Estimates from a network trained on simulations for possibly hypothetical materials.

Cu8GeS6 (space group Pmn21), (210) surface, from the bulk band edges
functional: ML-r²SCAN
ionization energy: 5.25 eV

VS(10-10) slab (space group #194), from the bulk band edges
functional: ML-HSE06
ionization energy: 5.85 eV

Ga3SiCN3 (space group Pm), (10-3) surface, from the bulk band edges
functional: ML-HSE06
ionization energy: 6.33 eV

Mg2Mn2OSe2F2(101) slab (space group #139), from the bulk band edges
functional: ML-HSE06
ionization energy: 4.71 eV

ZnGeN2(211) slab (space group #122), from the bulk band edges
functional: ML-HSE06
ionization energy: 6.80 eV

TaTl2VO6(100) slab (space group #221), from the bulk band edges
functional: ML-HSE06
ionization energy: 5.90 eV

AgSc2CuSe4 (space group Cmcm), (100) surface, from the bulk band edges
functional: ML-r²SCAN
ionization energy: 5.13 eV

YV3Cu8O12 (space group Pmm2), (113) surface, from the bulk band edges
functional: ML-HSE06
ionization energy: 5.43 eV

BZT (Ba3ZnTa2O9), (0001) slab, from the bulk band edges
functional: ML-r²SCAN
ionization energy: 4.61 eV

In2WN4 (space group P21/c), (100) surface, from the bulk band edges
functional: ML-r²SCAN
ionization energy: 5.85 eV

EuBi2O4Cl (space group P4/mmm), (114) surface, from the bulk band edges
functional: ML-HSE06
ionization energy: 6.44 eV

RbRuF4·2H2O(11-1) slab (space group #15), from the bulk band edges
functional: ML-r2SCAN+U
ionization energy: 5.02 eV

CaTiSO6(11-22) slab (space group #149), from the bulk band edges
functional: ML-HSE06
ionization energy: 8.57 eV

Na4Sc3PuS8 (space group R-3m), (0001) surface, from the bulk band edges
functional: ML-HSE06
ionization energy: 2.78 eV

LaAcO3(100) slab (space group #62), from the bulk band edges
functional: ML-HSE06
ionization energy: 5.76 eV

TlMnF3 (space group Pm-3m), (210) surface, from the bulk band edges
functional: ML-HSE06
ionization energy: 5.89 eV

K2ZnBr4(110) slab (space group #62), from the bulk band edges
functional: ML-r2SCAN+rVV10
ionization energy: 7.07 eV

Hg2TiO4(111) slab (space group #70), from the bulk band edges
functional: ML-r²SCAN
ionization energy: 6.45 eV

GeSi2As(01-13) slab (space group #164), from the bulk band edges
functional: ML-HSE06
ionization energy: 4.89 eV

K3Ca2TaO6(131) slab (space group #12), from the bulk band edges
functional: ML-r²SCAN
ionization energy: 4.19 eV

C14H20CoCuS4O12(-111) slab (space group #2), from the bulk band edges
functional: ML-HSE06
ionization energy: 6.21 eV

Ba3Dy2O6 (space group P-1), (001) surface, from the bulk band edges
functional: ML-HSE06
remark: 4f levels left out
ionization energy: 4.33 eV

NaCaAl3Tl2F14(100) slab (space group #63), from the bulk band edges
functional: ML-r²SCAN
ionization energy: 7.34 eV

Ba3Zr2O7(213) slab (space group #139), from the bulk band edges
functional: ML-r²SCAN
ionization energy: 4.39 eV

SnO3(170) slab (space group #63), from the bulk band edges
functional: ML-HSE06
ionization energy: 8.75 eV

AgI (space group P42/ncm), (101) surface, from the bulk band edges
functional: ML-r2SCAN+rVV10
ionization energy: 5.80 eV

LiBS2(10-11) slab (space group #166), from the bulk band edges
functional: ML-HSE06
ionization energy: 6.53 eV

K2Zn3(SeO3)4 (space group C2/c), (100) surface, from the bulk band edges
functional: ML-HSE06
ionization energy: 6.79 eV

AgMnTaO4(011) slab (space group #2), from the bulk band edges
functional: ML-r2SCAN+U
ionization energy: 5.41 eV

Ca2ZnAs2 (space group Ibam), (211) surface, from the bulk band edges
functional: ML-HSE06
ionization energy: 3.67 eV

LuCrN2(10-11) slab (space group #166), from the bulk band edges
functional: ML-HSE06
ionization energy: 3.54 eV

Zr3CrN6(010) slab (space group #36), from the bulk band edges
functional: ML-r²SCAN
ionization energy: 6.08 eV